| crystal | space group | method | result |
|---|---|---|---|
| YMg2ZrNb2Rh2 | Immm | ML-r2SCAN | ħω_p 3.33 eV |
| Ti₂PN | P6₃/mmc, #194 | ML-r2SCAN | ħω_p 2.87 eV |
| Y₅Ga₄ | I4₁/amd, #141 | ML-r2SCAN | ħω_p 1.66 eV |
| BaRhIrP₂ | P-62m, #189 | ML-r2SCAN | ħω_p 3.91 eV |
| Ca₂Y₄Ag₃ | C2/m, #12 | ML-r2SCAN | ħω_p 2.12 eV |
| Mn₁₄CrFe₇Ir₈Rh₂ | P31m, #157 | ML-r2SCAN | ħω_p 2.59 eV |
| BaZn₂GaAl | I4mm, #107 | ML-r2SCAN | ħω_p 5.30 eV |
| LaTiMnCd₉ | R-3m, #166 | ML-r2SCAN | ħω_p 3.04 eV |
| MgPt2Zn6 | C2/m | ML-r2SCAN | ħω_p 6.41 eV |
| Y₃Fe₄Si₄ | Immm, #71 | ML-r2SCAN | ħω_p 1.73 eV |
| Sr₆Si₂NS | P2₁/c, #14 | ML-r2SCAN+rVV10 | ħω_p 1.35 eV |
| Sr₂SnPIr₂Pt₃ | Pmmn, #59 | ML-r2SCAN | ħω_p 3.26 eV |
| NiV2S4 | P-31m | ML-r2SCAN | ħω_p 1.06 eV |
| Ta4CSe2N | Pmm2 | ML-r2SCAN | ħω_p 3.82 eV |
| MgIn₂Ag₃Au₃ | P4₂/mnm, #136 | ML-r2SCAN | ħω_p 6.39 eV |
| YCo₄In₆ | C2, #5 | ML-r2SCAN | ħω_p 1.69 eV |
| LaTi₃Mn₃B₂₅ | Pmmm, #47 | ML-r2SCAN | ħω_p 2.05 eV |
| LaMg5In7 | Imm2 | ML-r2SCAN | ħω_p 4.83 eV |
| In₂AsTe₄ | R-3m, #166 | ML-r2SCAN | ħω_p 2.88 eV |
| Ni₆Au₃Ga₂ | P-1, #2 | ML-r2SCAN | ħω_p 3.98 eV |
| MgTa₃Mn₆Ga₆B₁₂Mo₃ | Pmm2, #25 | ML-r2SCAN | ħω_p 2.28 eV |
| MoPd₄Au | Pmmm, #47 | ML-r2SCAN, from the Fermi surface | mean plasma frequency 5.22 eV |
| Ni4InGaH2 | P-6m2 | ML-r2SCAN | ħω_p 4.94 eV |
| Y₁₂Pd₆Pb | Im-3, #204 | ML-r2SCAN | ħω_p 1.57 eV |
| tin ditelluride | P-3m1, #164 | ML-r2SCAN+rVV10 | ħω_p 3.08 eV |
| SrTiSb4 | Pm | ML-r2SCAN+rVV10 | ħω_p 2.22 eV |
| CeHfTi | P-62m, #189 | ML-r2SCAN | ħω_p 2.30 eV |
| MnPt8 | Immm | ML-r2SCAN | ħω_p 5.48 eV |
| Ti₄Mo₃Ni | Pmmm, #47 | ML-r2SCAN | ħω_p 5.24 eV |
| Y5Tl3 | P63/mcm | ML-r2SCAN | ħω_p 1.66 eV |
| Ca₂CuAu₃ | Fmmm, #69 | ML-r2SCAN | ħω_p 5.32 eV |
| YMn4SbAl2 | I4/mmm | ML-r2SCAN | ħω_p 2.31 eV |